Surrogate-model predictions

[estimated r2SCAN+rVV10] Pnma ZrPtGe(001) on Pa-3 MgSe2(100) (remark: this method failed a lab check: work of separation): W_sep = 1.51 J/m2
[estimated r2SCAN+rVV10] ZrTe3(001)/RuAs2(101) interface (remark: this method failed a lab check: work of separation): W_sep = 1.14 J/m2
[estimated r2SCAN+rVV10] In4Te3(010)/BP(110) interface: W_sep = 0.73 J/m2
[estimated r2SCAN+rVV10] LaCuOSe(102)/RbF(100) interface: W_sep = 0.55 J/m2
[estimated r2SCAN+rVV10] BaTe(100)/GaBO3(10-14) interface: W_sep = 0.51 J/m2
[estimated r2SCAN+rVV10] Cr(110)–WSi2(110) (molybdenum disilicide type) interface (remark: this method has passed no lab check, and failed one on pairs that react): W_sep = 4.56 J/m2
[estimated r2SCAN+rVV10] Pm-3m ScAl3(110) on P-4m2 HgCdTe2(100) [zincblende (110)] (remark: this method failed a lab check: work of separation): W_sep = 1.37 J/m2
[estimated r2SCAN+rVV10] W2B(211)/Pd3S(001) interface: W_sep = 3.62 J/m2
[estimated r2SCAN+rVV10] FeAl3Si2(001)/Nb3Sn(100) interface: W_sep = 3.58 J/m2
[estimated r2SCAN+rVV10] YNiSb(110)/ScNiBi(110) interface: W_sep = 3.1 J/m2
[estimated r2SCAN+rVV10] F-43m GaAs(111)B on P-3m1 AgScSe2(10-10): W_sep = 0.8 J/m2
[estimated r2SCAN+rVV10] Sr3Ti2O7(001)/TlCl(100) interface: W_sep = 0.36 J/m2
[estimated r2SCAN+rVV10] Na2HgO2(110)/RbHoS2(11-20) interface: W_sep = 0.53 J/m2
[estimated r2SCAN+rVV10] F-43m BP(110) on R-3m TlBiTe2(0001): W_sep = 0.57 J/m2
[estimated r2SCAN+rVV10] CoAl(110)–LaAlO3(10−10) (rhombohedral perovskite type) interface (remark: this method failed a lab check: a work of adhesion's change between two substrates): W_sep = 1.11 J/m2
[estimated r2SCAN+rVV10] I4/mmm ZrAl3(001) on P-3m1 CaMg2Bi2(0001) (remark: this method failed a lab check: work of separation): W_sep = 1.21 J/m2